# Machine-learning estimates (not simulated directly)

Q: What does ML-r2SCAN+rVV10 give for a (010) slab of monoclinic AgTh₂AsS₃ (Pm)?
A: The ionization potential (IP) is 5.0 eV.

Q: What does ML-DFT-r2SCAN give for a (111̄) slab of monoclinic Cd₂InPS₂ (C2/c)?
A: The ionization potential (IP) is 5.8 eV.

Q: What does ML-DFT-r2SCAN give for a (001) slab of tetragonal Ba₃Ga₂O₅F₂ (I4/mmm)?
A: The ionization potential (IP) is 3.3 eV.

Task: estimate the ML-r2SCAN+rVV10 result for a (102) slab of tetragonal Ga₄SnAs₂S (I4̄2m).
Answer: ionization potential (IP) 5.1 eV

Q: What does ML-DFT-r2SCAN give for a (001) slab of monoclinic Cs₂GaAlSe₃S (C2/c)?
A: The ionization potential (IP) is 4.8 eV.

Q: What does ML-DFT-r2SCAN give for the (11-26) surface of GaCl3 (R-3c)?
A: The ionization potential (IP) is 8.2 eV.

Q: What does ML-DFT-r2SCAN give for a (001) slab of monoclinic K₄HgAsP (P2₁/m)?
A: The ionization potential (IP) is 2.3 eV.

Q: What does ML-DFT-r2SCAN give for a (311) slab of monoclinic LuAu₃O₆ (C2/m)?
A: The ionization potential (IP) is 6.5 eV.